Approximate values: calculated results with some random noise added.

According to approximate r²SCAN+rVV10, the work of interfacial separation for a NiS(02-21)/Ge(110) stack (remark: this method failed a lab check: work of separation) equals about 1.73 J m-2.
The approximate r²SCAN+rVV10 value of the work of interfacial separation for an AlN(0001)B/cubic GaN(111)A stack is about 6.3 J m-2.
The approximate r²SCAN+rVV10 number for the work of interfacial separation of a VN(100)/InSe(0001) (P-6m2) stack (remark: this method failed a lab check: work of separation) is about 0.44 J m-2.
For an YZn(110)/AlSb(110) stack (remark: this method failed a lab check: work of separation), approximate r²SCAN+rVV10 gives the work of interfacial separation as 2.06 J m-2.
With approximate r²SCAN+rVV10, the work of interfacial separation for Fm-3m Pt(110) on R-3m CuAlO2(01-12) (remark: this method failed a lab check: work of separation) is about 1.2 J m-2.
The approximate r²SCAN+rVV10 work of interfacial separation for a Ti₂AlC(0001)/BAsO₄(100) stack (remark: this method failed a lab check: work of separation) is 5.3 J m-2.
System: a FeSn₂(101)/MoSi₂(101) stack; functional: approximate r²SCAN+rVV10; work of interfacial separation: 2.22 J m-2.
